Estimated by a model fitted to DFT

formula & method & remark & work of separation W$_{sep}$ [J m-2] \\
\hline
P-Ti$_3$AlC (111) on top of trigonal La$_2$O$_3$ (0001) & surrogate r²SCAN+rVV10 & this method failed a lab check: work of separation & 1.77 \\